Values estimated by a neural network for possibly hypothetical materials (not calculations).

compound  space group  case  functional  v_median of heat-carrying phonons [km s⁻¹]
CdGeSe2  Pnna  calculated at 300 K  ML-r²SCAN+rVV10  1.4